Surrogate-model predictions for known or invented materials (not first-principles results):

We ran ML-r2SCAN+rVV10 with HSE06 band edges on Fm-3m K2O(110) on P63/mmc CuAlO2(10-10) and found that its VBO (film − the substrate) is 0.32 eV.

We ran ML-r2SCAN with HSE06 band edges on LaPb3/diamond(110) (remark: this method failed a lab check) and found that its barrier height ΦBn is 4.07 eV.

When monoclinic MoSr3O6 in C2/m is calculated with ML-HSE, the high-frequency relative permittivity is 3.97.

We ran ML-r²SCAN on Cd and Ba on each other's sites in BaCd(MoO4)2 in R-3 (charge: 0) and found that its swap energy ΔE_swap for two nearby atoms is 2.02 eV.

When orthorhombic Hf3O in C222 is calculated with ML-r²SCAN, the estimated band-gap energy is 0.00 eV.

We ran ML-r2SCAN, from the Fermi surface on tetragonal NiCo2Ge in P4/mmm and found that its mean plasma frequency is 3.73 eV.

We ran ML-r2SCAN+rVV10 on Rb3BaSrPaTe6 in P-1 (remark: without LO-TO splitting) and found that its ω_max(Γ) is 151 cm-1.

We ran ML-r²SCAN on triclinic MoSc2O5 (-312) in P-1 and found that its surface formation energy is 1.22 J m⁻².

We ran ML-r2SCAN+rVV10 with HSE06 band edges on monolayer GaSe on TiN(100) (remark: this method failed a lab check) and found that its barrier height ΦBn is 0.26 eV.

We ran ML-r²SCAN on trigonal Al8RhHf3 in P3m1 and found that its E_form is -0.52 eV atom⁻¹.

When silicon scandium oxynitride glass (Si0.97Sc0.03O1.84N0.097) is calculated with ML-HSE (remark: a learned potential made the glass), the estimated E_gap (incl. tail states) is 5.46 eV.

When tetragonal PbTiO3(210) grown on tetragonal Sr2TiO4(001) is calculated with ML-r2SCAN+rVV10 with HSE06 band edges, the VBO (film − the substrate) is 1.19 eV.

When kesterite-type Cu2ZnSnS4(100) with a cubic YZn(110) overlayer is calculated with ML-r2SCAN+rVV10 (remark: this method failed a lab check), the work of separation is 2.46 J m⁻².

We ran ML-HSE on monoclinic C6H4Br2O (100) in P21/c (from the bulk band edges) and found that its VBM depth below vacuum is 6.15 eV.

We ran ML-r2SCAN+U on monoclinic Cu8Sr15BaO24 in C2 (remark: without LO-TO splitting) and found that its ω_max(Γ) is 570 cm-1.

When Rb6PuMg4Cl9F9 in P-1 is calculated with ML-r2SCAN+rVV10, the E_form is -2.96 eV atom⁻¹.

When triclinic NbXeF7 in P-1 is calculated with ML-r2SCAN+rVV10, the E_form is -2.45 eV atom⁻¹.

We ran ML-r2SCAN+U on cubic WMoBe4Mn2O12 in I-43m and found that its average linear thermal expansion coefficient at room temperature is 6.3 ppm/°C.

We ran ML-r²SCAN on rhombohedral WNi6Sc2 in R-3 and found that its electron-phonon resistivity at 300 K is 50 micro-ohm cm.

We ran ML-r2SCAN+rVV10 on the PdBi2/ML GeS contact and found that its Wad (unrelaxed) is 0.40 J m⁻².

When the cobalt–indium anti-site defect pair in orthorhombic Co4In3Y2 in Immm (charge: 0) is calculated with ML-r²SCAN, the swap energy ΔE_swap for two nearby atoms is 0.75 eV.

When triclinic Sr6Zn3Cd8Te15Pt4 in P1 is calculated with ML-r²SCAN, the compression modulus is 42.7 GPa.

We ran ML-r2SCAN with HSE06 band edges on ScSb/AlN(000-1) (remark: this method failed a lab check) and found that its barrier height ΦBn is 2.10 eV.

When tetragonal Ga3AuMg4 (110) in P4/mmm is calculated with ML-r2SCAN+rVV10, the work function Φ is 3.95 eV.